Machine-learning estimates, not calculations

The Al–Zr complex (Al_Mg–Zr_Mg) in Mg1 O1 was studied in ML-HSE06 (remark: shallow levels aren't counted), where its double donor level (1+/2+) below Ec equals 1.45 eV. Within surrogate HSE06, the Zn–Mn complex (Zn_Ge–Mn_i) in hexagonal GeO2 (remark: shallow levels aren't counted) is found to have a double donor level (1+/2+) below Ec of 5 eV. The Fe–Cl complex (Fe_Al–Cl_i) in alpha-Al2O3 (R-3c) was studied in surrogate HSE06 (remark: shallow levels aren't counted), where its acceptor level (1-/0) below Ec equals 3.87 eV. The As–O complex (As_Si–O_Si) in low quartz (SiO2) was studied in estimated HSE06 (remark: shallow levels aren't counted), where its triple acceptor level (3-/2-) below Ec equals 1.55 eV. The Ca–C complex (Ca_Zn–C_i) in O1 Zn1 was studied in ML-HSE06 (remark: shallow levels aren't counted), where its double donor level (1+/2+) below Ec equals 1.45 eV. Within ML-estimated HSE06, the Mo–Co complex (Mo_Hf–Co_i) in monoclinic HfO2 (P21/c) (remark: shallow levels aren't counted) is found to have a transition level (4-/3-) below Ec of 0.03 eV. Within surrogate HSE06, the Ca–N complex (Ca_C–N_C) in 3C-SiC (remark: shallow levels aren't counted) is found to have a triple donor level (2+/3+) below Ec of 1.99 eV. Se on O's site next to Si on O's site in rutile SnO2 (P42/mnm) was studied in surrogate HSE06 (remark: shallow levels aren't counted), where its transition level (4+/6+) below Ec equals 1.78 eV. The W–vacancy complex (W_Ga–V_Ga) in Ga1 N1 was studied in ML-predicted HSE06 (remark: shallow levels aren't counted), where its donor level (0/1+) below Ec equals 2.06 eV. In on Ga's site next to K on Ga's site in zinc-blende GaP (F-43m) was studied in ML-estimated HSE06 (remark: shallow levels aren't counted), where its acceptor level (1-/0) below Ec equals 1.58 eV. Within estimated HSE06, Ca on Mo's site next to Ti on Mo's site in 2H-MoS2 (P63/mmc) (remark: shallow levels aren't counted) is found to have a triple acceptor level (3-/2-) below Ec of 0.06 eV. The In–Mn complex (In_Si–Mn_i) in Si was studied in estimated HSE06 (remark: shallow levels aren't counted), where its donor level (0/1+) below Ec equals 0.3 eV. The C–Si complex (C_N–Si_B) in hexagonal BN was studied in estimated HSE06 (remark: shallow levels aren't counted), where its donor level (0/1+) below Ec equals 4.85 eV. Within surrogate HSE06, the Zn–C complex (Zn_Al–C_i) in Al1 N1 (remark: shallow levels aren't counted) is found to have an acceptor level (1-/0) below Ec of 2.56 eV. Within ML-HSE06, the P–F complex (P_O–F_i) in bixbyite In2O3 (remark: shallow levels aren't counted) is found to have a transition level (0/2+) below Ec of 0.68 eV. The Ti–F complex (Ti_Ge–F_i) in Ge was studied in surrogate HSE06 (remark: shallow levels aren't counted), where its transition level (1-/1+) below Ec equals 0.56 eV. Within estimated HSE06, the In–N complex (In_Cu–N_O) in cuprite (Cu2O) (remark: shallow levels aren't counted) is found to have a donor level (0/1+) below Ec of 1.88 eV. Within ML-predicted HSE06, the Sn–C complex (Sn_La–C_i) in A-type La2O3 (remark: shallow levels aren't counted) is found to have a transition level (3+/5+) below Ec of 2.82 eV. Within estimated HSE06, the Cd–F complex (Cd_Ga–F_i) in monoclinic Ga2O3 (remark: shallow levels aren't counted) is found to have an acceptor level (1-/0) below Ec of 2.93 eV. Within ML-HSE06, N on P's site next to interstitial Co in zinc-blende InP (F-43m) (remark: shallow levels aren't counted) is found to have a double donor level (1+/2+) below Ec of 1.1 eV. The Cl–C complex (Cl_O–C_i) in hafnon (HfSiO4) was studied in surrogate HSE06 (remark: shallow levels aren't counted), where its triple acceptor level (3-/2-) below Ec equals 0.44 eV. Within surrogate HSE06, Ag on Ga's site next to Zn on Ga's site in CuAu-I ordered InGaAs2 (P-4m2) (an ordered alloy) (remark: shallow levels aren't counted) is found to have an acceptor level (1-/0) below Ec of 0.51 eV. Within ML-predicted HSE06, Nb on Zn's site next to Re on Zn's site in zinc-blende ZnS (F-43m) (remark: shallow levels aren't counted) is found to have a triple donor level (2+/3+) below Ec of 3.14 eV. Within ML-HSE06, Li on Ga's site next to Sc on Zn's site in InGaZnO4 (P2/m) (an ordered alloy) (remark: shallow levels aren't counted) is found to have a donor level (0/1+) below Ec of 2.54 eV. Within ML-predicted HSE06, the Be–K complex (Be_Sc–K_i) in bixbyite Sc2O3 (remark: shallow levels aren't counted) is found to have a donor level (0/1+) below Ec of 4.81 eV. The S–Sb complex (S_Si–Sb_Si) in zinc-blende Si0.5Ge0.5 (atomically ordered alloy) was studied in ML-predicted HSE06 (remark: shallow levels aren't counted), where its double donor level (1+/2+) below Ec equals 0.74 eV. The Nb–Sc complex (Nb_La–Sc_Al) in rhombohedral LaAlO3 was studied in ML-estimated HSE06 (remark: shallow levels aren't counted), where its donor level (0/1+) below Ec equals 1.38 eV. The K–Mg complex (K_Zr–Mg_Zr) in monoclinic ZrO2 (P21/c) was studied in ML-predicted HSE06 (remark: shallow levels aren't counted), where its transition level (5-/3-) below Ec equals 2.61 eV.